Machine-learning estimates, not calculations

With ML-HSE, we obtain for the Feᵢ-N_{Si} complex in diamond cubic Si a binding energy of the complex (neutral defects, positive means attraction) of 1.31 eV.